Estimated by a model fitted to DFT

According to estimated r2SCAN+rVV10, Mo2N(101) deposited on Mo5Ge3(100) has a work of separation W_sep of 3.77 J/m2.

According to estimated r2SCAN+rVV10, I-4 Cu2ZnSnS4(100) on I4/mmm Na2HgO2(001) has a work of separation W_sep of 0.22 J/m2.

According to estimated r2SCAN+rVV10, SnSe2(0001) deposited on SnO2(100) has a work of separation W_sep of 0.29 J/m2.

According to estimated r2SCAN+rVV10, Pt(110) deposited on CaZnF4(112) (remark: this method failed a lab check: work of separation) has a work of separation W_sep of 0.81 J/m2.

At the estimated r2SCAN+rVV10 level, Pm-3m SrTl(100) on P63/mmc V2GaC(0001) shows a work of separation W_sep of 2.66 J/m2.

According to estimated r2SCAN+rVV10, P6422 TaSi2(0001) on Pm-3n Nb3Pt(111) has a work of separation W_sep of 4.26 J/m2.

At the estimated r2SCAN+rVV10 level, Pt2Si(112) deposited on NbAu2(10-11) shows a work of separation W_sep of 3.14 J/m2.

At the estimated r2SCAN+rVV10 level, I4/mmm In(101) on Immm CsO(010) (remark: this method failed a lab check: work of separation) shows a work of separation W_sep of 0.53 J/m2.